Estimates, from a fitted model

# ML-estimated static dielectric constant ε(0); ML-estimated nanoindentation hardness [GPa]; ML-estimated Debye θ [K]
BiYbO<sub>3</sub> is 30 6.2 308
Sr<sub>4</sub>YB<sub>3</sub>O<sub>10</sub> is 10 5.9 428
NdTiSbO<sub>6</sub> (P1, #1) is 21 7.6 452
Sr<sub>2</sub>ZnSi<sub>2</sub>Se<sub>7</sub> is 10 2.6 234
Ba<sub>2</sub>Sr<sub>0.99</sub>Al<sub>0.01</sub>Nb<sub>2</sub>MnO<sub>9</sub> is 42 7.2 423
Cr<sub>2</sub>Pb<sub>6</sub>Cl<sub>13</sub> is 18 0.9 148
BaCdTe<sub>2</sub> is 15 1.2 164
P<sub>0.99</sub>Te<sub>0.01</sub> is 12 3.6 307
HfTl<sub>3</sub>F<sub>7</sub> is 22 1.3 155
PbTeO<sub>4</sub> is 26 3.3 274
Sr2EuNbO6 is 32 7.5 405
LiGaC is 16 12 680
CuPdAs<sub>2</sub>O<sub>7</sub> is 6.7 4.8 301
Tb<sub>3</sub>AuO<sub>6</sub> is 15 9 364
GdVSnO6 (Pnma) is 14 6.6 414
Li2Zn2TeO6 is 12 4.9 468
La<sub>0.2</sub>Ca<sub>0.8</sub>MnO<sub>3</sub> is 30 11 618
Rb6SmB3O9 is 8 2.8 265
BaNi<sub>2</sub>Si<sub>2</sub>S<sub>7</sub> (Cmcm, #63) is 11 3.5 291
B<sub>3</sub>As<sub>2</sub>P is 10 22 727
Rb<sub>3</sub>Sr<sub>2</sub>CuF<sub>9</sub> is 6.6 2.3 290
Pm<sub>0.2</sub>Kr<sub>0.8</sub> is 4.0 0.60 91.7
ZnSe<sub>0.97</sub>S<sub>0.03</sub>O<sub>4</sub> is 8 4.1 380
Al0.87Ga0.13N is 9 17 875
La<sub>6</sub>Ti<sub>2</sub>Cl<sub>8</sub>O<sub>5</sub> is 14 3.4 256
NdKTeICl is 11 1.1 157
Ti3Cu4PtO12 is 27 7.5 430
Zn<sub>3</sub>GeP<sub>2</sub>O<sub>10</sub> is 8 6.3 452
Ca2CdSi2O7 is 11 6.3 476
AsBi(WS<sub>4</sub>)<sub>2</sub> is 24 2.0 202
BaHBrO is 9 1.1 184
ZrTa<sub>2</sub>CuO<sub>8</sub> is 30 10 433